Surrogate-model predictions

Calculations on a nearest-neighbor pair of Si substituting for W and Mo substituting for W in 2H-WSe2 [P63/mmc] with ML-HSE06 yield a binding energy (attraction positive) for Mo_W(0) + Si_W(0) → Mo_W–Si_W(0) of -0.15 eV.
With estimated HSE06, we obtain for Mn on Hf's site next to a vacancy of O in HfZrO4 [Pc] (an ordered alloy) an energy released by the reaction Mn_Hf(-3) + v_O(0) → Mn_Hf–v_O(-3) of 0.76 eV.
With estimated HSE06, we obtain for Mg substituting for C paired with Sc replacing a C atom in diamond (C) a binding energy (positive if they attract) (Mg_C(+1) + Sc_C(+1) → Mg_C–Sc_C(+2)) of 6.02 eV.
Calculations on a complex of a vacant Ge site and an extra, interstitial Cu atom in zinc-blende SiGe [F-43m] (an ordered alloy) with ML-predicted HSE06 yield a binding energy (attraction positive) for v_Ge(0) + Cu_i(+1) → v_Ge–Cu_i(+1) of 1.28 eV.
With surrogate HSE06, we obtain for the O interstitial next to Lu on the Ga sublattice in β-Ga2O3 a reaction energy gain for Lu_Ga(0) + O_i(+1) → Lu_Ga–O_i(+1) of 0.36 eV.
Calculations on Au on Si's site next to Au on Si's site in diamond cubic Si [Fd-3m] with ML-HSE06 yield a pair binding energy for a Fermi level at the conduction band's bottom of 1.27 eV.
With surrogate HSE06, we obtain for a Ru_Si substitution beside B substituting for C in 4H-SiC [P63mc] an energy lowering upon pairing, B_C(-1) + Ru_Si(+2) → B_C–Ru_Si(+1) of 1.91 eV.
With estimated HSE06, we obtain for a Ge_In substitution next to S in place of one O atom in InGaZnO4 [P2/m] (an ordered alloy) a binding energy (positive if they attract) (Ge_In(+1) + S_O(0) → Ge_In–S_O(+1)) of 0.12 eV.
Calculations on Sb substituting for Ga adjacent to Ni occupying one Ga site in zinc-blende GaAs with estimated HSE06 yield a binding energy for Ni_Ga(-1) + Sb_Ga(+2) → Ni_Ga–Sb_Ga(+1) of 0.48 eV.
Calculations on beryllium in place of one aluminum atom next to carbon in place of one lanthanum atom in rhombohedral LaAlO3 [R-3c] with surrogate HSE06 yield a binding energy (positive if they attract) (between neutral defects) of 3.66 eV.
With ML-HSE06, we obtain for the nearest-neighbour configuration of substitutional In on the Zn site and the Mn-on-Zn substitution in wurtzite ZnO [P63mc] a E_B (neutral) of 0.1 eV.
Calculations on S on O's site next to interstitial F in monoclinic ZrO2 [P21/c] with ML-HSE06 yield a defect-pair binding energy for S_O(+2) + F_i(-1) → S_O–F_i(+1) of 1.8 eV.